Surrogate-model predictions

- monoclinic HfO2 (P21/c), Hf-site Re paired with an interstitial Co atom (Re_{Hf}–Co_{i}): ML-estimated hybrid DFT (HSE06) binding energy Eb (> 0 is attractive) for neutral pair from neutral constituents 0.64 eV
- GaN, N-site F paired with a missing N atom (F_{N}–v_{N}): ML-hybrid DFT (HSE06) binding energy Eb (> 0 is attractive) for F_{N} (q = 0) + v_{N} (q = +1) ⇌ (F_{N}-v_{N}) (q = +1) 0.74 eV